{"formula": "ZrNi6Zn5", "sg": "Pnnm", "xc": "ML-r²SCAN", "smallest principal plasma frequency [eV]": 2.47}